Within ML-r2SCAN meta-GGA, CsLi2NdAs2 (cesium lithium neodymium arsenide) in P-3m1, #164 (temp. 300 K) is found to have a lattice thermal conductivity κ_pure of isotopically pure material of 2.54 W m⁻¹ K⁻¹.
SrZn2MoN4 (strontium zinc molybdenum nitride) in R-3, #148 (temp. 300 K) was studied in ML-r2SCAN meta-GGA, where its lattice thermal conductivity κ_pure of isotopically pure material equals 4.3 W m⁻¹ K⁻¹.
Zn18TeAs6Se6S2 in P1, #1 (temp. 300 K) was studied in ML-r²SCAN+rVV10, where its lattice thermal conductivity κ_pure of isotopically pure material equals 7.5 W m⁻¹ K⁻¹.
Within ML-r2SCAN meta-GGA, LaY7Al8O24 (lanthanum yttrium aluminum oxide) in R-3c, #167 is found to have an average LTC at 300 K excluding isotope scattering, from r2SCAN Boltzmann transport calculations of 4.4 W m⁻¹ K⁻¹.
Sc2MgTe4 (scandium magnesium telluride) in R-3m, #166 was studied in ML-r²SCAN+rVV10, where its average LTC at 300 K excluding isotope scattering, from r2SCAN Boltzmann transport calculations equals 4.3 W m⁻¹ K⁻¹.
Within ML-r²SCAN+rVV10, KBa3BiTe2 (potassium barium bismuth telluride) in Cc, #9 (temp. 300 K) is found to have a lattice thermal conductivity κ_pure of isotopically pure material of 0.92 W m⁻¹ K⁻¹.
Within ML-r2SCAN meta-GGA, Re3TlCu4Ge4Se12 in P4cc, #103 (temperature: 300) is found to have an average LTC at 300 K excluding isotope scattering, from r2SCAN Boltzmann transport calculations of 0.56 W m⁻¹ K⁻¹.
NiInGaO4 (nickel indium gallium oxide) in Imma, #74 (temp. 300 K) was studied in ML-r²SCAN+U, where its lattice thermal conductivity κ_pure of isotopically pure material equals 26.8 W m⁻¹ K⁻¹.
Sr3Mg2Mn2O4 (strontium magnesium manganese oxide) in P-3m1, #164 (temp. 300 K) was studied in ML-r2SCAN meta-GGA, where its lattice thermal conductivity κ_pure of isotopically pure material equals 5.0 W m⁻¹ K⁻¹.
Within ML-r2SCAN meta-GGA, AuInHfO5 (gold indium hafnium oxide) in I222, #23 (temp. 300 K) is found to have a lattice thermal conductivity κ_pure of isotopically pure material of 5.1 W m⁻¹ K⁻¹.
Within ML-r2SCAN meta-GGA, Ba2YBiSe6 (barium yttrium bismuth selenide) in P21, #4 (temp. 300 K) is found to have a lattice thermal conductivity κ_pure of isotopically pure material of 0.75 W m⁻¹ K⁻¹.
Ga4SiSb2Se in Pnc2, #30 (temp. 300 K) was studied in ML-r²SCAN+rVV10, where its lattice thermal conductivity κ_pure of isotopically pure material equals 10.5 W m⁻¹ K⁻¹.
RaEr2PtO5 (radium erbium platinum oxide) in Pnma, #62 (temperature: 300) was studied in ML-r2SCAN meta-GGA, where its average LTC at 300 K excluding isotope scattering, from r2SCAN Boltzmann transport calculations equals 2.01 W m⁻¹ K⁻¹.
Within ML-r²SCAN+rVV10, RbGdS2 (rubidium gadolinium sulfide) in Aea2, #41 (temp. 300 K) is found to have a lattice thermal conductivity κ_pure of isotopically pure material of 3.3 W m⁻¹ K⁻¹.
Within ML-r²SCAN+rVV10, NbOI2 in C2, #5 (temp. 300 K) is found to have a lattice thermal conductivity κ_pure of isotopically pure material of 8.4 W m⁻¹ K⁻¹.
Mg2CdPbO4 (magnesium cadmium lead oxide) in P21/c, #14 was studied in ML-r²SCAN+rVV10, where its average LTC at 300 K excluding isotope scattering, from r2SCAN Boltzmann transport calculations equals 3.4 W m⁻¹ K⁻¹.
CSeO4 in Cmcm, #63 (temp. 300 K) was studied in ML-r²SCAN+U, where its lattice thermal conductivity κ_pure of isotopically pure material equals 3.4 W m⁻¹ K⁻¹.
Within ML-r²SCAN+rVV10, Ca2SCl2 in P-3m1, #164 is found to have an average LTC at 300 K excluding isotope scattering, from r2SCAN Boltzmann transport calculations of 4.7 W m⁻¹ K⁻¹.
Within ML-r2SCAN meta-GGA, Rb2RhNp3O12 (rubidium rhodium neptunium oxide) in P-1, #2 (temp. 300 K) is found to have a lattice thermal conductivity κ_pure of isotopically pure material of 1.91 W m⁻¹ K⁻¹.
YLuAg2Te4 (yttrium lutetium silver telluride) in P-421m, #113 was studied in ML-r2SCAN meta-GGA, where its average LTC at 300 K excluding isotope scattering, from r2SCAN Boltzmann transport calculations equals 0.85 W m⁻¹ K⁻¹.
Within ML-r2SCAN meta-GGA, Na2ZnSiSe3S in Cm is found to have an average LTC at 300 K excluding isotope scattering, from r2SCAN Boltzmann transport calculations of 1.07 W m⁻¹ K⁻¹.
Within ML-r²SCAN+U, LuRhSnO6 (lutetium rhodium tin oxide) in P42nm, #102 (temp. 300 K) is found to have a lattice thermal conductivity κ_pure of isotopically pure material of 10.8 W m⁻¹ K⁻¹.
AlBP2 in P-1 was studied in ML-r²SCAN+rVV10, where its average LTC at 300 K excluding isotope scattering, from r2SCAN Boltzmann transport calculations equals 48 W m⁻¹ K⁻¹.
NiMnGe2O6 in R3, #146 (temp. 300 K) was studied in ML-r²SCAN+U, where its lattice thermal conductivity κ_pure of isotopically pure material equals 12.5 W m⁻¹ K⁻¹.